Machine-learning estimates, not calculations

| compound | method | remark | work of separation [J/m²] |
|---|---|---|---|
| Im-3m V(110) on R-3m Sr2NBr(10-14) | surrogate r2SCAN+rVV10 | this method failed a lab check: work of separation | 1.5 |
| Te4O9(0001) (R-3) grown on K2Se(111) (Fm-3m) | surrogate r2SCAN+rVV10 | - | 0.7 |
| SrSn(001) (Cmcm) grown on CaNb2O6(100) (Pbcn) | surrogate r2SCAN+rVV10 | this method failed a lab check: work of separation | 1.3 |
| Th3N4(0001) (R-3m) grown on Cs2S3(110) (Cmc21) | surrogate r2SCAN+rVV10 | - | 0.4 |
| R-3m PdCoO2(0001) on Aea2 Si2CN4(100) | surrogate r2SCAN+rVV10 | this method failed a lab check: work of separation | 2.7 |
| P63/mmc Ti(0001) on P2/c YTaO4(010) | surrogate r2SCAN+rVV10 | this method failed a lab check: work of separation | 2.4 |
| Ce(001) on a NiSi2(111) substrate | surrogate r2SCAN+rVV10 | this method has passed no lab check, and failed one on pairs that react | 3.2 |
| Cu6Sn5(110) (C2/c) grown on Sr2Si(001) (Pnma) | surrogate r2SCAN+rVV10 | this method failed a lab check: work of separation | 1.6 |
| Pnma PdGe(011) on Pnma Ni2Si(100) | surrogate r2SCAN+rVV10 | - | 2.8 |
| TaGe2(0001) (P6222) grown on V2GaC(0001) (P63/mmc) | surrogate r2SCAN+rVV10 | - | 5.3 |
| LaCuO3(01-12) (R-3c) grown on PbTi3O7(100) (P21/m) | surrogate r2SCAN+rVV10 | this method failed a lab check: work of separation | 0.8 |
| P4/mmm FePd(101) on C2/m Gd3BiO3(100) | surrogate r2SCAN+rVV10 | this method failed a lab check: work of separation | 2.1 |
| Pbam Ti9Se2(010) on P63/mmc Hf3Al3C5(0001) | surrogate r2SCAN+rVV10 | - | 2.2 |
| P63/mmc Tc(0001) on Fm-3m HfB12(110) | surrogate r2SCAN+rVV10 | - | 5.6 |
| CdSe(110) (F-43m) grown on PtGeSe(100) (Pca21) | surrogate r2SCAN+rVV10 | - | 0.8 |
| TiH2(101) (I4/mmm) grown on ZrH2(101) (I4/mmm) | surrogate r2SCAN+rVV10 | - | 1.9 |
| Na(110) on a KTaO3(110) substrate | surrogate r2SCAN+rVV10 | this method failed a lab check: a work of adhesion's change between two substrates | 0.8 |
| FeRh(100) (Pm-3m) grown on YGa2(10-11) (P6/mmm) | surrogate r2SCAN+rVV10 | - | 3.1 |
| Ce(001) on a Ta2Si(112) substrate | surrogate r2SCAN+rVV10 | this method has passed no lab check, and failed one on pairs that react | 3.2 |
| Pt(001) on a WSi2(001) substrate | surrogate r2SCAN+rVV10 | this method has passed no lab check, and failed one on pairs that react | 5.2 |
| MoO2(001) (P42/mnm) grown on GeAsSe(001) (Pnna) | surrogate r2SCAN+rVV10 | this method failed a lab check: work of separation | 0.9 |
| P63/mmc LiNbO2(0001) on Immm CsS(011) | surrogate r2SCAN+rVV10 | - | 0.7 |
| NiSb(10-11) (P63/mmc) grown on Cu(100) (Fm-3m) | surrogate r2SCAN+rVV10 | - | 2.5 |
| Nb3Sn(100) (Pm-3n) grown on CaZnF4(001) (I41/a) | surrogate r2SCAN+rVV10 | this method failed a lab check: work of separation | 1.4 |
| KMgH3(110) (Pm-3m) grown on OsAs2(010) (Pnnm) | surrogate r2SCAN+rVV10 | - | 1.7 |
| MoN(10-10) (P63mc) grown on CaZrO3(010) (Pnma) | surrogate r2SCAN+rVV10 | this method failed a lab check: work of separation | 2.6 |
| TaAs(103) (I41md) grown on BiAlO3(11-20) (R3c) | surrogate r2SCAN+rVV10 | this method failed a lab check: work of separation | 1.3 |
| V(100) (Im-3m) grown on ErSb(100) (Fm-3m) | surrogate r2SCAN+rVV10 | - | 2.8 |
| MgTiO3(0001) (R-3) grown on BaZrO3(110) (Pm-3m) | surrogate r2SCAN+rVV10 | - | 1.3 |
| Rh2P(110) (Fm-3m) grown on MnPt(001) (P4/mmm) | surrogate r2SCAN+rVV10 | - | 3.7 |
| Pm-3m ZrIr3(110) on Pn-3m SiC2N4(100) | surrogate r2SCAN+rVV10 | this method failed a lab check: work of separation | 1.3 |
| NdZn(100) (Pm-3m) grown on Ho(10-10) (P63/mmc) | surrogate r2SCAN+rVV10 | - | 2.5 |